Estimates, from a fitted model

For each compound: ML-estimated band gap [eV]; ML-estimated shear modulus [GPa]; ML-estimated average atomic volume [Å³]
Li0.53Cu1.47ZnSnS4 = 1.7, 27.2, 20.2
Cu2GeSe2.16S0.84 = 1.1, 26.2, 20.7
Cs2Na0.92Rb0.08BiCl6 = 3.3, 10.5, 32.1
NdCsTe4 = 0.9, 15.3, 37.9
EuCu3Fe2.32Bi1.68O12 = 1.0, 72, 11.02
Hg3AsS4Br0.6I0.4 = 2.4, 14.3, 25.1
Sr0.9Eu0.1Te = 2.9, 21.9, 36.7
GaN0.89Sb0.11 = 1.8, 92, 12.93